Estimates for ideal, clean interfaces

Formula & Method & Work of separation [J/m²] \\
\hline
Fm-3m SrCl2(110) on Pm-3m Ca3SnO(110) & surrogate r²SCAN+rVV10 & 0.9 \\